Machine-learning estimates, not calculations

Rb2S(110) [Fm-3m] on top of ZnO(10-10) [P63mc] was studied in ML-estimated r2SCAN+rVV10, where its work of separation (WoS) equals 1.1 J/m2. P21/m ZrS3(001) on P-1 CaGe2O5(10-1) was studied in ML-estimated r2SCAN+rVV10, where its work of separation (WoS) equals 0.34 J/m2. Au(110) [Fm-3m] on top of SrIn2P2(0001) [P63/mmc] was studied in ML-estimated r2SCAN+rVV10 (remark: this method failed a lab check: work of separation), where its work of separation (WoS) equals 2.2 J/m2. Ni2Si(001) [Pnma] on top of Cr(110) [Im-3m] was studied in ML-estimated r2SCAN+rVV10, where its work of separation (WoS) equals 4.24 J/m2. Zr2Ni(101) [I4/mcm] on top of CdO(100) [Fm-3m] was studied in ML-estimated r2SCAN+rVV10 (remark: this method failed a lab check: work of separation), where its work of separation (WoS) equals 3.26 J/m2. Within ML-estimated r2SCAN+rVV10, Sc5Si3(0001) [P63/mcm] on top of Pt2Si(101) [I4/mmm] is found to have a work of separation (WoS) of 3.35 J/m2. Cu3Au(111) on Si2N2O(010) (sinoite structure) was studied in ML-estimated r2SCAN+rVV10 (remark: this method failed its lab check), where its interfacial cleavage energy equals 1.59 J/m2. Cu3Sn(100) [Pmmn] on top of Re(0001) [P63/mmc] was studied in ML-estimated r2SCAN+rVV10, where its work of separation (WoS) equals 4.05 J/m2. Within ML-estimated r2SCAN+rVV10, KF(100) [Fm-3m] on top of SrN2O6(100) [Pa-3] is found to have a work of separation (WoS) of 0.22 J/m2. Within ML-estimated r2SCAN+rVV10, MoS2(0001) [R3m] on top of NaMgF3(001) [Pnma] is found to have a work of separation (WoS) of 0.21 J/m2. Fm-3m CaO(100) on I4/mmm Sr2ZnN2(110) was studied in ML-estimated r2SCAN+rVV10, where its work of separation (WoS) equals 0.58 J/m2. Co(110) [Fm-3m] on top of TiAl3(112) [I4/mmm] was studied in ML-estimated r2SCAN+rVV10, where its work of separation (WoS) equals 4.34 J/m2.